Estimates, from a fitted model

Columns: ML-estimated band gap [eV]; ML-estimated Young modulus [GPa]; ML-estimated highest phonon frequency [meV]
Cs0.1K0.9YS2 3.98 72 35.5
Sr0.15Cd0.85O 2.62 125 55.8
K2.3Rb0.7Ta2AsSe11 (space group Cc) 1.57 24.5 41.0
Zn0.04Li1.96C2 4.34 57 231
In1.65Cu0.22Se2.78 1.20 41.7 28.9
InSb0.02As0.98 0.37 70 27.2
CeSc0.95Fe0.05O3 3.12 204 79.2
GeLaLiSe4 2.19 46.5 43.3
Al0.4In1.6Co3S2 0.40 138 57.0
Co2Tl8BeI12Cl2 2.31 17.9 37.7
BiOBr0.1Cl0.9 3.20 68 62.8
Cs3Bi0.9Sb1.1Br9 2.39 18.5 25.7
AgYCaO3 3.71 105 71.3
Ge0.1Pb0.9O0.9S0.1 2.13 46.5 76.6
CrBaH2O5 2.66 41.8 265
Nb1.9V0.1WO6 (space group P42/mnm) 0.56 231 99.1
Rb0.34K0.66NdGeS4 3.13 37.9 52.9
InP0.78Sb0.22 0.90 76 39.4
MgGeP2 (space group Pna2_1) 2.11 87 50.8
Cd0.4Zn0.6SnAs2 0.47 75 29.8
BaAg0.6Tl1.4SnS4 2.01 40.0 43.6
CoGe2S2P2 (space group C2/m) 0.96 95 57.8
InCe4S9Sb 1.91 68 42.7
SrTmAlO3 3.05 168 83.0